Surrogate-model predictions

## orthorhombic YGe (010)/cubic BaSnO<sub>3</sub> (110) interface
ML-r²SCAN+rVV10 results
remark: this method failed a lab check: work of separation
work of separation: 2.3 J/m²

## hexagonal MoP (10-10)/tetragonal MgGeP<sub>2</sub> (110) interface
ML-r²SCAN+rVV10 results
remark: this method failed a lab check: work of separation
work of separation: 1.34 J/m²

## tetragonal Y<sub>2</sub>BiO<sub>2</sub> (001)/orthorhombic Bi<sub>2</sub>Al<sub>4</sub>O<sub>9</sub> (100) interface
ML-r²SCAN+rVV10 results
remark: this method failed a lab check: work of separation
work of separation: 1.73 J/m²

## orthorhombic LaRh (010)/orthorhombic NiGe (101) interface
ML-r²SCAN+rVV10 results
work of separation: 2.51 J/m²

## Fm-3m Co2FeSi(111) on Im-3m Ta(100)
ML-r²SCAN+rVV10 results
work of separation: 5.35 J/m²

## cubic PdCu<sub>3</sub> (110)/hexagonal VP (10-10) interface
ML-r²SCAN+rVV10 results
work of separation: 2.67 J/m²

## tetragonal Pt<sub>3</sub>Ge (211)/tetragonal TaRu (101) interface
ML-r²SCAN+rVV10 results
work of separation: 4.61 J/m²

## InSe (0001) [P6<sub>3</sub>/mmc]/tetragonal TlInTe<sub>2</sub> (211) interface
ML-r²SCAN+rVV10 results
work of separation: 0.24 J/m²

## tetragonal TiGa<sub>3</sub> (001)/cubic La<sub>2</sub>Hf<sub>2</sub>O<sub>7</sub> (110) interface
ML-r²SCAN+rVV10 results
remark: this method failed a lab check: work of separation
work of separation: 1.28 J/m²

## tetragonal MnIr (101)/cubic Ta (111) interface
ML-r²SCAN+rVV10 results
work of separation: 4.35 J/m²

## orthorhombic W<sub>2</sub>C (101)/orthorhombic WTe<sub>2</sub> (001) interface
ML-r²SCAN+rVV10 results
work of separation: 1.74 J/m²

## hexagonal Nb<sub>3</sub>S<sub>4</sub> (10-10)/rhombohedral AgScO<sub>2</sub> (01-12) interface
ML-r²SCAN+rVV10 results
remark: this method failed a lab check: work of separation
work of separation: 1.31 J/m²

## orthorhombic SrNbO<sub>3</sub> (010)/cubic Pd (100) interface
ML-r²SCAN+rVV10 results
work of separation: 3.25 J/m²

## cubic NiAl (111)/cubic CuBr (111)A interface
ML-r²SCAN+rVV10 results
remark: this method failed a lab check: work of separation
work of separation: 2.04 J/m²

## R-3m RbTmS2(10-11) on P4/nmm LaCuOSe(101)
ML-r²SCAN+rVV10 results
work of separation: 0.83 J/m²

## monoclinic Ni<sub>3</sub>Sn<sub>4</sub> (20-1)/orthorhombic PtSi (101) interface
ML-r²SCAN+rVV10 results
work of separation: 2.47 J/m²

## cubic Sr<sub>3</sub>BiN (110)/tetragonal Ba<sub>2</sub>ZrS<sub>4</sub> (001) interface
ML-r²SCAN+rVV10 results
work of separation: 0.61 J/m²

## orthorhombic LaRh (010)/tetragonal NbIr (101) interface
ML-r²SCAN+rVV10 results
work of separation: 2.57 J/m²

## P42/mnm GeO2(110) on I-42d AgAlSe2(101)
ML-r²SCAN+rVV10 results
work of separation: 1.16 J/m²

## monoclinic ZnAs<sub>2</sub> (100)/tetragonal Si<sub>3</sub>Ge (110) [diamond structure (100)] interface
ML-r²SCAN+rVV10 results
work of separation: 1.5 J/m²

## Pb(001) on BaO-ended BaTiO3(001) (cubic perovskite structure)
ML-r²SCAN+rVV10 results
remark: this method failed a lab check: a work of adhesion's change between two substrates
work of separation: 0.4 J/m²

## orthorhombic Ti<sub>3</sub>B<sub>4</sub> (001)/cubic Ag (100) interface
ML-r²SCAN+rVV10 results
work of separation: 2.4 J/m²

## cubic HfC (100)/cubic BP (110) interface
ML-r²SCAN+rVV10 results
remark: this method failed a lab check: work of separation
work of separation: 1.67 J/m²

## hexagonal Pd<sub>2</sub>Si (10-10)/orthorhombic InOF (011) interface
ML-r²SCAN+rVV10 results
remark: this method failed a lab check: work of separation
work of separation: 1.42 J/m²

## rhombohedral TlBiTe<sub>2</sub> (0001)/rhombohedral Ga<sub>2</sub>O<sub>3</sub> (10-11) interface
ML-r²SCAN+rVV10 results
work of separation: 0.56 J/m²

## orthorhombic CaTi<sub>2</sub>O<sub>4</sub> (001)/hexagonal Co (10-11) interface
ML-r²SCAN+rVV10 results
work of separation: 2.47 J/m²

## cubic Na<sub>2</sub>Te (111)/orthorhombic RuAs<sub>2</sub> (101) interface
ML-r²SCAN+rVV10 results
work of separation: 0.56 J/m²

## TaN (11-20) [P-6m2]/tetragonal Pa (110) interface
ML-r²SCAN+rVV10 results
work of separation: 4.56 J/m²

## hexagonal Zr (0001)/rhombohedral AlF<sub>3</sub> (10-11) interface
ML-r²SCAN+rVV10 results
remark: this method failed a lab check: work of separation
work of separation: 1.81 J/m²

## tetragonal Ta<sub>3</sub>B<sub>2</sub> (110)/rhombohedral Ca<sub>2</sub>PI (10-14) interface
ML-r²SCAN+rVV10 results
remark: this method failed a lab check: work of separation
work of separation: 1.7 J/m²

## hexagonal Cd (10-11)/hexagonal AlB<sub>2</sub> (0001) interface
ML-r²SCAN+rVV10 results
work of separation: 1.45 J/m²

## I-4 Cu2ZnSnS4(100) on I41/a BaWO4(001)
ML-r²SCAN+rVV10 results
work of separation: 0.43 J/m²